Values estimated by a neural network.

ML-r2SCAN+rVV10 run on cubic ZrRu(110)/cubic BaS(100) stack (remark: this method failed a lab check) finished: interfacial work of separation = 1.16 J/m2
ML-r2SCAN with HSE06 band edges run on AgAlSe2 [I-42d, #122], substitutional Ga on the Al site (remark: further charges may be stable) finished: charge-state transition level (0/-) referenced to the VBM = 2.52 eV
ML-DFT-HSE06 run on ZnTi(SO4)3 [R3c, #161], H in an interstitial position (remark: further charges may be stable) finished: charge-state transition level (+/0) referenced to the VBM = 3.24 eV
ML-DFT-r2SCAN run on RbNdBr4 [Imma] finished: bulk modulus B = 12.5 GPa
ML-r2SCAN+rVV10 with HSE06 band edges run on Sb(0001)/Sr-terminated orthorhombic perovskite-structured SrHfO3(010) finished: Φ_Bn = 3.81 eV
ML-r2SCAN+rVV10 run on Na2SnZnI3Br3 [C2/c, #15] finished: low-frequency dielectric constant = 10.4
ML-DFT-HSE06 run on Rb7Pb4O12 [P-1, #2] finished: predicted electronic band gap = 1.89 eV
ML-r2SCAN with HSE06 band edges run on HgMnTe3O12 [P2, #3], substitutional Br on the Te site (remark: further charges may be stable) finished: charge-state transition level (0/-) referenced to the VBM = 2.07 eV